We used a machine-learned model to estimate what the named method would give for every value below; these are not calculations or measurements. Some random noise has been added.

Within estimated r2SCAN, the best-site segregation energy for the Co_i defect at the boundary between Si(001) and a film of amorphous Zr0.7La0.3O1.85 (remark: an idealized interface; a learned potential made the glass) comes to 0.0 eV.
Applied to the N-on-Ge substitution where V3Ge meets Ge(110) (remark: an idealized interface), estimated r2SCAN gives the interface segregation energy (lowest-energy interface site minus semiconductor bulk site) as -3.3 eV.
Here the work of separation (relaxed, with the impurity staying on whichever surface gives the lower energy) for an overlayer of TiN(001) on Al-ended Ti2AlC(0001) (211 MAX structure) with O impurities at 1.2e15 cm⁻² at the buried interface (remark: this method has passed no lab check, and failed one on pairs that react) is given by estimated r2SCAN+rVV10 as about 0.7 J/m².
The table lists the estimated r2SCAN best-site segregation energy for the ScGe (CrB type)/Si(001) interface with an interstitial Ta atom (remark: an idealized interface) as -3.40 eV.
